{"formula": "Pd5B2 (100) grown on AlP (110)", "xc": "ML-r2SCAN+rVV10", "remark": "this method failed a lab check", "work of separation [J/m²]": 2.05}
{"formula": "Cmcm ZrTe5(010) on I4mm Pb2ZrTiO6(110) [perovskite (100)]", "xc": "ML-r2SCAN+rVV10", "remark": "this method failed a lab check", "work of separation [J/m²]": 0.38}
{"formula": "R-3c AlF3(01-12) on C2/c LuNbO4(010)", "xc": "ML-r2SCAN+rVV10", "remark": "this method failed a lab check", "work of separation [J/m²]": 1.19}
{"formula": "RuAl (110) grown on PdAs2 (110)", "xc": "ML-r2SCAN+rVV10", "remark": "this method failed a lab check", "work of separation [J/m²]": 2.93}
{"formula": "tetragonal MoO2 (100) grown on YAlO3 (001)", "xc": "ML-r2SCAN+rVV10", "remark": "this method failed a lab check", "work of separation [J/m²]": 2.25}
{"formula": "La2SiO5 (10-1) grown on rhombohedral Al2O3 (0001)", "xc": "ML-r2SCAN+rVV10", "remark": "this method failed a lab check", "work of separation [J/m²]": 1.68}
{"formula": "Fm-3m KCl(100) on Pm-3n V3Ge(100)", "xc": "ML-r2SCAN+rVV10", "remark": "this method failed a lab check", "work of separation [J/m²]": 0.71}
{"formula": "LaRh2 (111) grown on Sm (0001)", "xc": "ML-r2SCAN+rVV10", "remark": "this method failed a lab check", "work of separation [J/m²]": 2.68}